All results below come from a machine-learned surrogate that estimates what the named method would give; none is a calculation or measurement. Some random noise has been added.

ML-r2SCAN | the Ag interstitial at the junction of TiN and Ge(001) (remark: an idealized interface) | segregation energy per atom (most stable interface position minus a position inside the semiconductor) | -2.5 eV
Property: segregation energy (dopant energy at the best interface site minus that inside the semiconductor); system: an interstitial Pd atom in the interfacial region of Cr3Si/Si(001) (remark: an idealized interface); ML-r2SCAN value: about -1.4 eV.
ML-r2SCAN puts the interface segregation energy for Se on a host lattice site at the boundary between Si(111) and a film of Re (remark: an idealized interface) at -1.96 eV.
Question: For an interface between Sn (white tin) and Si(001) containing Be on the Si sublattice (remark: an idealized interface), what is the segregation energy (dopant energy at the best interface site minus that inside the semiconductor) in ML-r2SCAN? Answer: -1.2 eV.
The value we adopt for the ML-r2SCAN segregation energy per atom (most stable interface position minus a position inside the semiconductor) of the N_i defect at the interface between ScNiGa2 and Si(001) (remark: an idealized interface) is -2.6 eV.
